Surrogate-model predictions for materials that may not exist (not calculations).

crystal & space group & method & modulus of elasticity [GPa] \\
\hline
HfSnTe4 & P-3m1 & ML-r2SCAN+rVV10 & 37.0 \\
Sr2Zn11Ni9Rh & R-3m & ML-r²SCAN & 119 \\
tetragonal ZnCa$_2$Au$_3$ & P4/mmm, #123 & ML-r²SCAN & 53 \\
cubic V$_4$Fe$_2$Re$_3$W$_3$ & F-43m, #216 & ML-r²SCAN & 308 \\